Machine-learning estimates, not calculations

When a single Si atom replacing B in the first coordination shell of substitutional Al on the B site in zinc-blende BAs is calculated with ML-estimated HSE06, the reaction energy gain for Al_B(0) + Si_B(+1) → Al_B–Si_B(+1) is -0.04 eV.